Estimates, from a fitted model

# ML-estimated refractive index n; ML-estimated Knoop hardness [GPa]; ML-estimated static relative permittivity
YTeBr is 2.44, 1.52, 10.9
PrSbO$_4$ is 1.99, 6.9, 15.1
MgCr$_4$Ni$_2$CO$_{11}$ is 2.12, 11.3, 10.4
La$_2$Tc$_2$O$_7$ is 2.52, 9.3, 23.7
HgC$_2$As$_2$ (No. 122) is 2.64, 3.97, 9.8
BaH$_{12}$SO$_9$ is 1.50, 0.78, 6.0
Tl$_5$Se$_2$Cl$_{13}$ is 2.14, 0.58, 13.3
Rb$_2$TeS$_3$ is 2.13, 0.99, 8.3
K$_2$CuCl$_4$Na$_4$O$_2$ is 1.59, 1.53, 6.3
BaSrTiSnO$_6$ is 2.17, 10.0, 55
P$_2$PtSe$_7$ (No. 14) is 3.32, 1.21, 10.2
KCoSi$_2$O$_6$ (No. 19) is 1.70, 9.2, 6.8
CaGeSe$_3$ is 2.52, 2.18, 11.9
Mg$_3$Ga$_7$B$_3$O$_{18}$ is 1.78, 11.2, 9.5
Sr$_{0.04}$Ba$_{3.96}$P$_2$O is 2.84, 2.35, 38.5
Li$_3$SmAsCO$_7$ is 1.71, 4.50, 9.4
F$_6$FeK$_2$Li is 1.48, 2.28, 8.3
Ti$_2$AgP$_3$S$_{12}$ is 2.76, 2.08, 14.4
F3H4MgN is 1.39, 1.59, 5.2
MnTlBr$_3$ is 2.07, 0.475, 14.1
CoTaBa2O6 is 2.24, 11.5, 20.1
Mn0.978Fe0.016Cd0.0042Mg0.0018CO3 is 1.77, 2.41, 8.3
Rb$_2$BH$_4$ClO$_4$ is 1.52, 1.25, 5.4
(NH$_4$)$_2$SnF$_6$ is 1.44, 1.00, 5.7